# Properties predicted by machine learning for known or invented materials (not simulated directly)

According to ML-r²SCAN, a (100)-oriented KIn<sub>2</sub>H<sub>2</sub>N<sub>3</sub> surface (C2/c, No. 15) has a predicted energy gap at the surface of 1.0 eV.
At the ML-r²SCAN level, the (110) surface of Cu2ZnGeS4 (copper zinc germanium sulfide) (I-42m) shows a predicted energy gap at the surface of 0.8 eV.
According to ML-r2SCAN+rVV10, a (0001)-oriented InSiS<sub>3</sub> surface (P-31m, No. 162) has a predicted energy gap at the surface of 1.7 eV.
According to ML-r2SCAN+rVV10, a (001)-oriented In<sub>2</sub>GeS surface (I-42d, No. 122) has a predicted energy gap at the surface of 0.3 eV.
According to ML-r²SCAN, the (1 1 0) face of orthorhombic ordered Cs$_{0.75}$K$_{0.25}$Ti (#63) has a predicted energy gap at the surface of 0.8 eV.
At the ML-r²SCAN level, the (110) surface of KOH (Cmc21) shows a predicted energy gap at the surface of 3.9 eV.
At the ML-r2SCAN+rVV10 level, a (101)-oriented V<sub>4</sub>H<sub>10</sub>C<sub>6</sub>O<sub>3</sub> surface (C2, No. 5) shows a predicted energy gap at the surface of 0.7 eV.
At the ML-r²SCAN level, the (100) surface of PtP2 (Pa-3) shows a predicted energy gap at the surface of 0.1 eV.
At the ML-r²SCAN level, a (001)-oriented Sc<sub>6</sub>Ge<sub>2</sub>Pb<sub>4</sub>S<sub>14</sub>O<sub>7</sub> surface (I4/mmm, No. 139) shows a predicted energy gap at the surface of 1.2 eV.
At the ML-r²SCAN level, the (11-20) surface of Ca3ReF7 (P63/mmc) shows a predicted energy gap at the surface of 1.9 eV.
At the ML-r2SCAN+rVV10 level, a (103)-oriented Al<sub>2</sub>TeO<sub>2</sub> surface (I4<sub>1</sub>md, No. 109) shows a predicted energy gap at the surface of 1.8 eV.
At the ML-r²SCAN level, the (100) surface of SrVO2(SbO4) (P21/c) shows a predicted energy gap at the surface of 2.9 eV.
At the ML-r2SCAN+U level, a (101)-oriented Cs<sub>2</sub>MnF<sub>4</sub> surface (I4/mmm, No. 139) shows a predicted energy gap at the surface of 3.7 eV.
At the ML-r²SCAN level, a (010)-oriented Tl<sub>3</sub>VO<sub>4</sub> surface (Imm2, No. 44) shows a predicted energy gap at the surface of 2.8 eV.
According to ML-r2SCAN+U, a (111)-oriented Sr<sub>2</sub>PtTiO<sub>6</sub> surface (Fm-3m, No. 225) has a predicted energy gap at the surface of 0.9 eV.
According to ML-r²SCAN, a (102)-oriented Sr<sub>2</sub>BeCdSe<sub>4</sub> surface (I-42d, No. 122) has a predicted energy gap at the surface of 2.2 eV.